compound & space group & system & method & result \\
\hline
(011) Nd2PdPb surface & #38 & - & an ML model of the study of adsorption in HSE06 (starting from r²SCAN+rVV10's structures) & HSE06 adsorption energy of S -2.93 eV \\
(201) Sc6As2CSN2 surface & #12 & - & ML-r²SCAN & E_ads(H) from r2SCAN -0.76 eV \\
(100) Ni2Ge3S8 surface & #12 & - & an ML model of the study of adsorption in HSE06+D4 (starting from r²SCAN's structures) & ΔE_ads(H2O) at the HSE06-D4 level -0.56 eV \\
(011) Y7Fe2Se2 surface & #44 & - & ML-RPBE & RPBE adsorption energy of O -3.22 eV \\
CuFe2O4 & P4122 & (110) surface & ML-BEEF-vdW, on RPBE's structures & F adsorption energy (BEEF-vdW) 0.02 eV \\
ScZrNiZn & F-43m & (110) surface & ML-r²SCAN & E_ads(S) from r2SCAN -3.52 eV \\
(100) Ti3Cu2PdRh6 surface & #107 & - & ML-RPBE & *OH adsorption energy ΔE from RPBE -1.02 eV \\
(010) Y2Zr3Ga4 surface & #14 & - & an ML model of the study of adsorption in HSE06 (starting from r²SCAN's structures) & HSE06 adsorption energy of H -1.11 eV \\